Machine-learning estimates, not calculations

{"compound": "P6/mmm LaCu2(0001) on R-3m Sb(0001)", "method": "ML-predicted r2SCAN+rVV10", "work of separation [J/m²]": 1.62}
{"compound": "P-3m1 SrMg2Bi2(0001) on I4/mmm Ba2ZnN2(101)", "method": "ML-predicted r2SCAN+rVV10", "work of separation [J/m²]": 1.04}
{"compound": "R-3m Ba2NF(01-12) on P-3m1 MgBr2(0001)", "method": "ML-predicted r2SCAN+rVV10", "work of separation [J/m²]": 0.28}
{"compound": "Fm-3m Al(110) on P4/mbm V3B2(100)", "method": "ML-predicted r2SCAN+rVV10", "work of separation [J/m²]": 4.08}
{"compound": "Fm-3m NdTe(100) on Fm-3m ZrN(100)", "method": "ML-predicted r2SCAN+rVV10", "work of separation [J/m²]": 1.21}
{"compound": "Rh(001) on YB6(111) (calcium hexaboride structure)", "method": "ML-predicted r2SCAN+rVV10", "remark": "this method has passed no lab check, and failed one on pairs that react", "work of separation [J/m²]": 3.8}
{"compound": "P-3m1 Ce2N2Se(01-11) on R-3m TlBiS2(10-11)", "method": "ML-predicted r2SCAN+rVV10", "work of separation [J/m²]": 0.7}
{"compound": "P21/c MoO2(100) on Fd-3m Mg2GeO4(111)", "method": "ML-predicted r2SCAN+rVV10", "remark": "this method failed a lab check: work of separation", "work of separation [J/m²]": 2.79}
{"compound": "Pm-3m RuAl(100) on Cmc2_1 MoP2(010)", "method": "ML-predicted r2SCAN+rVV10", "work of separation [J/m²]": 4.92}
{"compound": "P6_3/mmc Ti3SiC2(10-12) on Pnma PtSi(100)", "method": "ML-predicted r2SCAN+rVV10", "work of separation [J/m²]": 2.78}
{"compound": "Fd-3m YPt2(110) on P6_3/mmc Ti(0001)", "method": "ML-predicted r2SCAN+rVV10", "work of separation [J/m²]": 4.42}
{"compound": "Pm-3m HoTl(111) on Fddd RuGa2(001)", "method": "ML-predicted r2SCAN+rVV10", "remark": "this method failed a lab check: work of separation", "work of separation [J/m²]": 2.46}
{"compound": "TeO2(101)–K(110) interface", "method": "ML-predicted r2SCAN+rVV10", "remark": "this method failed a lab check: a work of adhesion's change between two substrates", "work of separation [J/m²]": 1.05}
{"compound": "Im-3m Ir3Ge7(110) on Cmcm ZrGe2(010)", "method": "ML-predicted r2SCAN+rVV10", "work of separation [J/m²]": 2.41}
{"compound": "Pnma Ir2Si(010) on Im-3m Mo(110)", "method": "ML-predicted r2SCAN+rVV10", "work of separation [J/m²]": 5.85}
{"compound": "Fm-3m HfB12(110) on Fm-3m Co(110)", "method": "ML-predicted r2SCAN+rVV10", "work of separation [J/m²]": 4.97}